Estimates, from a fitted model

Columns: ML-estimated static dielectric constant; ML-estimated shear modulus [gigapascals]; ML-estimated formation enthalpy per atom [eV/atom]; ML-estimated atomic volume Ω [Å³]
praseodymium manganese palladium oxide (Pr$_{2}$MnPdO$_{6}$) = 18.9 62 -2.64 12.20
cesium scandium copper sulfide (Cs$_{2}$ScCu$_{11}$S$_{8}$) = 12.6 23.0 -0.65 18.57
InSbSe$_{4}$ = 28.2 14.5 -0.35 26.5
K$_{3}$DyBr$_{2}$O$_{8}$ = 8.7 17.7 -1.41 17.18
BaScMn$_{2}$NbO$_{7}$ = 31.4 71 -2.97 12.61
calcium lanthanum aluminum oxide (Ca$_{4}$LaAl$_{3}$O$_{10}$) = 13.6 60 -3.46 13.11
DyGeTaO$_{6}$ = 19.6 78 -3.02 12.02
Ba2HoNb0.2Sb0.8Ce0.018O6.04 = 21.7 83 -3.11 14.93
CaZrSi3O9 = 8.3 62 -3.36 12.88
PrSnNO$_{4}$ = 15.5 48.0 -2.11 13.67
lead titanium hafnium oxide (PbTi$_{0.82}$Hf$_{0.18}$O$_{3}$) = 126 44.1 -2.56 13.09
sodium silver tungsten oxide (Na$_{0.68}$Ag$_{1.32}$WO$_{4}$) = 11.0 18.2 -1.62 13.93
Zn$_{2}$GeBi$_{2}$O$_{7}$ = 22.6 35.6 -1.57 13.81
SrI$_{2}$O$_{8}$ = 8.5 22.9 -0.88 14.95
lanthanum europium iron oxide (La$_{0.098}$Eu$_{0.882}$FeO$_{3}$) = 28.4 79 -2.68 11.69
KH$_{4}$IP$_{2}$N$_{2}$O$_{2}$ = 5.7 8.4 -1.00 15.62
aluminum indium antimonide (AlIn$_{2}$Sb$_{3}$) = 14.8 25.0 -0.19 32.2
indium titanium tantalum oxide (InTiTaO$_{6}$) = 36.9 92 -2.81 11.54
Ca0.48Sr0.52MnO3 = 37.2 100 -2.56 10.88
PrH$_{6}$N$_{9}$O$_{27}$ = 4.63 8.2 -0.67 11.77
Cs$_{2}$HfTeO$_{6}$ = 13.8 70 -2.32 15.41
Ho$_{4}$Ta$_{3}$Ti$_{3}$H$_{3}$O$_{21}$ = 26.5 70 -3.15 11.38
Zn6Si3H2O13 = 7.1 36.7 -2.24 11.68
LiMg$_{0.94}$Zn$_{0.06}$PO$_{4}$ (Pnma, No. 62) = 7.3 61 -2.88 10.00